Rough figures, taken from calculations and perturbed at random

Within approximate r2SCAN, Pd_i migration in ordered zinc-blende Si0.5Ge0.5 (space group F-43m, cubic) (charge state 0) is found to have a migration energy (E_m) for three-dimensional transport of 0.52 eV.
Within approximate HSE06, the (Cd_Ga + Si_Ga) complex in zinc-blende gallium monophosphide (space group F-43m, cubic) is found to have a binding energy E_b (> 0 is attractive) for E_F at the CBM of 0.44 eV.